ML-r²SCAN with hybrid band edges gives amorphous Zr0.8Ge0.2O2 on 4H-SiC (remark: a learned potential made the glass; this method failed a lab check) a conduction band offset (Zr0.8Ge0.2O2 relative to 4H-SiC) of 0.55 eV.
ML-r²SCAN with hybrid band edges predicts that amorphous Hf0.9Zn0.1Se1.38N0.35 on GaN (remark: a learned potential made the glass; this method failed a lab check) has a conduction band offset (Hf0.9Zn0.1Se1.38N0.35 relative to GaN) of 0.89 eV.
ML-r²SCAN with hybrid band edges gives a samarium oxide gate dielectric on 4H-SiC (remark: a learned potential made the glass; this method failed a lab check; 4f levels left out) a conduction band offset (Sm2O3 relative to 4H-SiC) of -0.41 eV.
ML-r²SCAN with hybrid band edges predicts that amorphous LaN on monolayer MoSe2 (remark: a learned potential made the glass; this method failed a lab check) has a conduction band offset (LaN relative to MoSe2) of 1.39 eV.